Formula, Space group, System, Method, Remark, Result
barium oxychloride, P6₃mc, -, ML-DD-r2SCANH with spin-orbit coupling, -, estimated E_g 7.60 eV
"SiBOxNy glass (Si:B = 56:44, O:N = 60:40)", -, -, ML-r2SCAN+rVV10, a learned potential made the glass, formation energy per atom -1.98 eV/atom
Si₀.₇B₀.₂₈Ti₀.₀₂O₁.₈₆ glass, -, -, an ML model of a learned potential, -, ρ_mass 2.15 g/cm³
Zn5I2O12, P312, -, ML-r²SCAN, without LO-TO splitting, maximum zone-center phonon frequency (no LO-TO splitting) 764 1/cm
cubic Co₂MnSi(111) on top of cubic ScN(100), -, -, ML-r2SCAN+rVV10, this method failed a lab check, ideal work of separation 2.73 J m-2
glassy Ni₈₆P₁₄, -, -, ML-r²SCAN, a learned potential made the glass, mass density ρ_m 8.47 g/cm³
BrDyI₃Tl, Pc, at 300 K, ML-r2SCAN+rVV10, -, κ_L (isotopically pure) 0.293 W/m-K
stack with a mixed oxide of lutetium (50%) and cerium (50%) between amorphous SiO₂ and amorphous HfO₂, -, -, ML-r²SCAN, a learned potential made the glass; this method failed a lab check; the HfO2 is largely crystalline, ΔV_T -0.371 V
Cl₆PtSn, Fdd2, -, ML-r2SCAN+U, -, B_0 9.4 GPa
In₀.₄₃₇₅Ga₀.₅₆₂₅As₀.₅₆₂₅P₀.₄₃₇₅/GaP heterojunction on GaAs(001), -, -, ML-HSE06+SOC, this method failed a lab check, barrier height for holes going from In₀.₄₃₇₅Ga₀.₅₆₂₅As₀.₅₆₂₅P₀.₄₃₇₅ to GaP 0.19 eV
BaSiSe3, P63/mmc, (10-10) surface, ML-r2SCAN+rVV10, -, workfunction 3.98 eV
CaMn3Co8Si3Bi2, P4/mmm, -, ML-r²SCAN, -, estimated E_g 0.00 eV